# Surrogate-model predictions for materials that may not exist

| Formula | Space group | System | Theory | Remark | Result |
|---|---|---|---|---|---|
| CaTl2ZnHI6 | Cmcm, #63 | - | ML-r²SCAN+rVV10 | - | effective mass of a hole (m*_h) 1.43 mₑ |
| YRuPdGa2 intermetallic | I-4m2, #119 | - | ML-r2SCAN meta-GGA | - | E_f -0.68 eV per atom |
| Sm3MnGaS7 | P63 | - | ML-r²SCAN and HSE06 | - | total (electronic + ionic) dielectric constant 16.2 |
| Pr3GeO5(PO4) | P21/c, #14 | - | ML-rev-vdW-DF2 | - | E_f -3.05 eV per atom |
| nickel technetium oxide (Ni2TcO6) | P1, #1 | - | ML-r²SCAN+U | - | E_f -1.20 eV per atom |
| CuZn(110) on Ta-ended Ta2N(0001) (ε-Fe2N structure) | - | - | ML-r²SCAN+rVV10 | this method failed a lab check | interface separation energy 4.29 J/m^2 |
| Na15La5Sc6Sb4Te30 | P-1, #2 | P atom occupying a Na lattice site | ML-r²SCAN+rVV10 with HSE06 band edges | further charges may be stable | transition level ε(0/-) measured from the VBM 1.18 eV |
| Mn2B7 | Pbam | B migration by the vacancy mechanism, path: the easiest | ML-r²SCAN on a learned potential's paths | - | migration barrier E_m 1.01 eV |
| Ag | - | silicon dissolved at low concentration | ML-r2SCAN meta-GGA | - | ΔH_sol (elemental solute reference) 0.88 eV |
| Zn4P2O | I4/mmm | neutral O vacancy, O-rich | ML-r²SCAN+rVV10 | - | E_form 4.13 eV |
| Ca4La2Ga5Hf2Si4InO28 | C2, #5 | - | ML-HSE06 hybrid DFT | - | estimated electronic band gap 5.64 eV |
| Hf0.55Sc0.25Al0.2O1.021N0.503 glass | - | - | ML-r²SCAN+rVV10 | a learned potential made the glass | modulus of elasticity in tension 157 GPa |
| MgHgO2 | P3m1 | Co on Hg's site | ML-r²SCAN+rVV10 with HSE06 band edges | further charges may be stable | transition level ε(0/-) measured from the VBM 2.42 eV |
| Sc(SeO3)(OH) | P-1, #2 | O vacancy defect | ML-HSE06 hybrid DFT | further charges may be stable | transition level ε(+/0) measured from the VBM 2.61 eV |
| Na8Pd4TeS7 | Cm, #8 | Na vacancy defect | ML-DD-RSH-CAM | further charges may be stable | transition level ε(0/-) measured from the VBM 0.48 eV |
| Ba8HfTi7O24 | I4mm | O migration by the vacancy mechanism, charge: -2, path: the easiest | ML-r²SCAN on a learned potential's paths | - | migration barrier E_m 0.70 eV |
| 51GeO2–49TeO2 glass (mol%) | - | - | ML-r²SCAN+rVV10 | a learned potential made the glass | energy of formation from the elements -1.41 eV per atom |
| (110) Na3AsS4 surface | I-43m, #217 | - | ML-r2SCAN meta-GGA | - | surface energy γ 0.31 J/m^2 |
| Nb2CS2/1L MoTe2 | - | - | ML-r²SCAN+rVV10 | - | unrelaxed work of separation W_sep 0.36 J/m^2 |
| calcium tin telluride (CaSn4Te5) | R-3m, #166 | - | ML-r²SCAN and HSE06 | - | total (electronic + ionic) dielectric constant 157 |
| lanthanum indium germanide (La8In4Ge5) | C2/m, #12 | - | ML-r2SCAN meta-GGA | - | E_f -0.82 eV per atom |
| LiAs5O12 | Pm, #6 | antisite Li on the O sublattice | ML-r²SCAN with HSE06 band edges | further charges may be stable | transition level ε(0/-) measured from the VBM 2.75 eV |
| Sb8O8ICl3F4 | Pm, #6 | - | ML-HSE06 hybrid DFT | - | estimated electronic band gap 3.40 eV |
| Tl2MgCoF6 | Fm-3m | - | ML-r²SCAN+U | - | effective mass of a hole (m*_h) 9.6 mₑ |